At the ML-DFT (r2SCAN) level, Ta₃Ru₈Sn₅ [P4/mmm, No. 123] shows a Drude plasma frequency of 2.8 eV.
According to ML-r2SCAN+rVV10, La₆PtSe₂S₃ [C2/m, No. 12] has a Drude plasma frequency of 2.2 eV.
At the ML-DFT (r2SCAN) level, Y₃Ga₉Ni₆Pd₆Pt₄ [P2₁/m, No. 11] shows a Drude plasma frequency of 3.0 eV.
At the ML-DFT (r2SCAN) level, LaNiPdSbP [P4/nmm, No. 129] shows a Drude plasma frequency of 3.5 eV.
According to ML-DFT (r2SCAN), SrCa8Mg4 [I4/mmm] has a Drude plasma frequency of 3.5 eV.
According to ML-DFT (r2SCAN), MgAl₄Si₂Ni₃ [P6₃/mmc, No. 194] has a Drude plasma frequency of 5.0 eV.
According to ML-DFT (r2SCAN), Sr2Zn5Ge [Cmcm] has a Drude plasma frequency of 3.2 eV.
At the ML-DFT (r2SCAN) level, V₂NiRh [I4/mmm, No. 139] shows a Drude plasma frequency of 5.6 eV.
At the ML-r2SCAN, from the Fermi surface level, Fe₃Co₂Ir₂Rh₈ [P-6m2, No. 187] shows a ⟨ωp⟩ of 3.9 eV.
At the ML-DFT (r2SCAN) level, Y₄Ni₂Ga₃ [P2/m, No. 10] shows a Drude plasma frequency of 3.1 eV.
According to ML-DFT (r2SCAN), CaSn₂SiP [I4mm, No. 107] has a Drude plasma frequency of 4.9 eV.
According to ML-DFT (r2SCAN), Ba₄MgAu [P2₁/m, No. 11] has a Drude plasma frequency of 1.7 eV.
According to ML-DFT (r2SCAN), Rh₃Pb [I4/mmm, No. 139] has a Drude plasma frequency of 3.3 eV.
According to ML-DFT (r2SCAN), La₇Y₃ [Immm, No. 71] has a Drude plasma frequency of 2.5 eV.
At the ML-DFT (r2SCAN) level, Mg₂TaZn₂ [Immm, No. 71] shows a Drude plasma frequency of 4.8 eV.
At the ML-r2SCAN+rVV10 level, Ta₃Tl₂HS₂O₄ [P-3m1, No. 164] shows a Drude plasma frequency of 2.7 eV.
At the ML-DFT (r2SCAN) level, Ta₂Re [P-3m1, No. 164] shows a Drude plasma frequency of 6.1 eV.
At the ML-DFT (r2SCAN) level, Ho₃Rh₂CoIn₃ [Pm-3n, No. 223] shows a Drude plasma frequency of 2.7 eV.
At the ML-DFT (r2SCAN) level, Hf2Au2In3 [C2/m] shows a Drude plasma frequency of 3.4 eV.
At the ML-DFT (r2SCAN) level, MgSn [Pm-3m, No. 221] shows a Drude plasma frequency of 9.3 eV.
According to ML-DFT (r2SCAN), Cr₆B [Pmmm, No. 47] has a Drude plasma frequency of 1.9 eV.
According to ML-DFT (r2SCAN), Zr6AlZn5 [Immm] has a Drude plasma frequency of 2.6 eV.
According to ML-DFT (r2SCAN), Ba₃NbGa₁₀Cu₇Ni₁₇ [P-4, No. 81] has a Drude plasma frequency of 2.6 eV.
At the ML-DFT (r2SCAN) level, Fe3C2 [R-3m] shows a Drude plasma frequency of 3.1 eV.
At the ML-DFT (r2SCAN) level, Nb₂Cr₄Ge₃Al₃ [C2/c, No. 15] shows a Drude plasma frequency of 1.6 eV.
At the ML-r2SCAN+rVV10, from the Fermi surface level, KBa₃Hf₂Nb₂Se₁₂ [P-4m2, No. 115] shows a ⟨ωp⟩ of 1.8 eV.
According to ML-DFT (r2SCAN), SrRh₃Si₂ [Imma, No. 74] has a Drude plasma frequency of 4.0 eV.
At the ML-DFT (r2SCAN) level, Y5CuAu4 [P4/mmm] shows a Drude plasma frequency of 5.0 eV.
At the ML-DFT (r2SCAN) level, La₂₂CoNiGe₄ [R-3, No. 148] shows a Drude plasma frequency of 1.6 eV.
According to ML-DFT (r2SCAN), Ca₂YMnO [P4/mmm, No. 123] has a Drude plasma frequency of 2.4 eV.
According to ML-DFT (r2SCAN), MgMoZn₄ [Pmmn, No. 59] has a Drude plasma frequency of 3.6 eV.
According to ML-r2SCAN+rVV10, VAg2As2 [C2/m] has a Drude plasma frequency of 2.5 eV.